Estimates, from a fitted model

# ML-estimated stiffness coefficient C12 [GPa]; ML-estimated thermal conductivity k [W/m·K]; ML-estimated volume per atom [Å³]; ML-estimated enthalpy of formation [eV/atom]
Tl3RuO4 (space group P63), 30 1.7 19.1 -0.9
CoIn, 110 25 15.6 -0.03
SeF6 (space group Im-3m), 3.0 1.5 15.2 -1.6
HOPr, 63 3.2 14.5 -2.4
CaH2Se2, 19 4.2 21 -0.9
CaF3K, 23 4.4 16.8 -3.7
C3O9Tm2, 44 2.8 12.2 -2.5
YNi2Pd2Sn, 110 14 16.3 -0.62
Fe3In7, 44 4.7 19.5 0.00
Pb0.69Ge0.31O2, 130 9 12.4 -1.2
MnSi2, 71 10 12.2 -0.28
Ar0.9Se0.1 (space group Fm-3m), 4.4 1.9 35 -0.56
Dy0.95Ho0.05, 26 8 31 -0.06
Al4NiSn2Y, 51 25 21 -0.48
NRb3, 7.3 1.3 44 0.08
Be3BrCdF7, 29 2.3 14.4 -3.0
AuTm3, 47 3.9 26 -0.53
Ho2Se3, 32 2.0 27 -2.1
Cu0.95Au0.05, 120 270 12.0 -0.01
Sb0.15As0.85, 31 2.9 23 -0.01
Ta0.24W0.76, 190 110 16.3 -0.10
BSe, 41 80 16.4 -0.39
InRb5Se4, 11 0.79 37 -1.3
Ta0.5W0.5, 190 90 16.8 -0.10